Estimates, from a fitted model

For each compound: ML-estimated forbidden gap [eV]; ML-estimated thermal conductivity k [W/m·K]; ML-estimated energy of formation [eV per atom]; ML-estimated hardness [GPa]; ML-estimated high-frequency permittivity
Te(ClO)2 = 2.77, 1.92, -0.76, 1.70, 3.70
cesium mercury magnesium phosphide Cs4Hg0.25Mg0.75P2 = 1.04, 0.465, -0.53, 1.20, 5.7
Sn2Na2As2O11 = 4.08, 4.69, -1.81, 4.64, 3.04
ScCeGeSe4 = 1.08, 0.91, -1.54, 2.43, 9.6
In(AgSe)3 = 0.97, 0.300, -0.32, 0.89, 8.6
Cs2F7Sb = 6.64, 1.06, -2.79, 0.87, 1.93
tin copper oxide Sn0.91Cu0.09O2 = 3.56, 23.0, -1.88, 11.2, 4.06
iron cobalt aluminum oxide Fe2.81Co0.01Al0.05O4 = 2.07, 8.8, -1.72, 8.0, 6.5
calcium magnesium fluoride CaMgF4 = 11.36, 5.00, -4.07, 2.73, 1.92
indium gallium mercury selenide In1.32Ga0.68HgSe4 = 1.65, 0.99, -0.57, 1.77, 7.5
lithium silver gallium selenide Li0.84Ag0.16GaSe2 = 2.57, 2.04, -0.96, 2.64, 5.5
potassium bismuth selenide KBi3Se5 = 0.48, 0.70, -0.51, 0.81, 15.0
Mn3InP2H3O14 = 2.25, 2.49, -1.94, 7.0, 3.88
Rb4Si(AsSe3)4 = 1.71, 0.61, -0.63, 0.82, 5.8
Mg2GeSe3.9O0.1 = 2.08, 1.29, -1.02, 2.88, 5.8
NH18Si2B6PBr2 [P-1] = 5.30, 1.98, -0.26, 1.42, 2.83
chromium thiochloride (CrSCl) = 1.62, 6.5, -1.16, 2.86, 6.5
lanthanum dysprosium vanadium oxide La0.8Dy0.2VO4 = 3.41, 3.83, -3.18, 5.2, 4.06
MgCr2O0.64Te3.36 = 0.63, 1.72, -0.81, 2.67, 10.0
samarium iridium oxide Sm3IrO7 = 0.66, 2.72, -2.90, 9.4, 5.9
MgBr1.8I0.2 = 5.79, 1.44, -1.75, 0.73, 3.39
Na0.6Ge1.96Sr0.04As2 [R-3m] = 1.54, 2.00, -0.21, 3.05, 11.1
sodium niobium tin telluride Na4Nb0.1Sn0.9Te4 = 1.39, 0.64, -0.79, 0.97, 5.6
KYO2 = 6.05, 6.6, -3.09, 4.02, 3.28